1. amorphous La51Ga49 oxide: ML-r2SCAN+rVV10 (remark: a learned potential made the glass) modulus of elasticity in tension 84 GPa
2. BaZnSiS4 (Fdd2): ML-r2SCAN+rVV10 average electron effective mass 0.80 m₀
3. Co4V2MnMgLi2O14 (C2/c, no. 15): ML-r²SCAN effective mass of holes 7.8 m₀
4. TiHf2Te2 (I4/mmm, no. 139): ML-r²SCAN plasma frequency 2.70 eV
5. SnNdO (P4/nmm, no. 129): ML-HSE (remark: 4f levels left out) predicted bandgap 0.00 eV
6. Ba3YAsSe3 (I-43m), (211) surface: ML-r2SCAN+rVV10 specific surface energy 0.73 J/m^2
7. AlNdF6 (R-3, no. 148): ML-r²SCAN E_form -3.92 eV/atom
8. PbHfxTi1−xO3 (x = 0.75)/KNbO3 on a (001) KNbO3 substrate: an ML model of a dielectric-dependent hybrid+SOC (remark: this method failed a lab check) barrier height for electrons going from PbHf0.75Ti0.25O3 to KNbO3 -1.01 eV
9. Zn3Si5Re4O6N10 (R3m, no. 160): ML-r²SCAN bulk modulus B 264 GPa
10. bilayer ThNBr (group 59): ML-r2SCAN+rVV10 (remark: this method failed a lab check) interfacial work of separation 0.368 J/m^2
11. PtMo5Nb6 (Immm, no. 71): ML-r²SCAN plasma frequency 4.67 eV
12. β-Al0.5In0.5GaO3/β-Al0.25In0.25Ga1.5O3 on β-Ga2O3(−201): an ML model of a dielectric-dependent hybrid+SOC (remark: this method failed a lab check) barrier height for electrons going from β-Al0.5In0.5GaO3 to β-Al0.25In0.25Ga1.5O3 0.01 eV
13. amorphous Ti75Se18Zr7 oxide: ML-r2SCAN+rVV10 (remark: a learned potential made the glass) modulus of elasticity in tension 97 GPa
14. Ce5Sb3 (P6_3/mcm, no. 193): ML-r²SCAN predicted bandgap 0.00 eV
15. tetragonal Bi2O2Se(103) grown on trigonal SrMg2Bi2(0001), fit 2: ML-r2SCAN+rVV10 (remark: this method failed a lab check) separation work 1.02 J/m^2
16. GaZnCuSe3 (Cm, no. 8), O_Se defect, in the growth that favours it most: ML-r2SCAN with HSE06 band edges (remark: further charges may be stable) formation energy with the Fermi level at midgap 1.05 eV
17. In3O4 (R-3m): ML-r²SCAN predicted bandgap 0.00 eV
18. BaTiO3/SrZrxHf1−xO3 (x = 0.75) on a (001) LaGaO3 substrate: an ML model of a dielectric-dependent hybrid+SOC (remark: this method failed a lab check) barrier height for holes going from BaTiO3 to SrZr0.75Hf0.25O3 0.80 eV
19. Sc2Pt contact on α-Ga2O3(11-20): ML-r2SCAN with HSE06 band edges (remark: this method failed a lab check) electron barrier height 0.30 eV
20. amorphous Si38La32Ta27Al3 oxide: ML-r²SCAN (remark: a learned potential made the glass) predicted bandgap energy with band tails included 4.16 eV
21. tetragonal InGaP2(100) [zincblende (110)] grown on cubic Si(100), fit 3: ML-r2SCAN+rVV10 (remark: this method failed a lab check) separation work 1.77 J/m^2
22. La3Mg2Zn4CrInS13 (P1): ML-r2SCAN+D4 E_form -1.48 eV/atom
23. bilayer Mn2S5: ML-r2SCAN+rVV10 (remark: this method failed a lab check) interfacial work of separation 0.394 J/m^2
24. As2TeSe4 (I4/m, no. 87), (310) surface plane, from the bulk band edges: ML-r2SCAN+rVV10 E_vac − E_VBM 5.43 eV